monoclinic Ca3CuGa3 (C2/m) was studied in ML-r2SCAN, where its cohesive energy equals 3.1 eV/atom.

Within ML-r2SCAN+rVV10, Zn7CdAg16Sn8Te32 (I-42m) (at 300 K) is found to have a lattice thermal diffusivity of 0.7 mm²/s.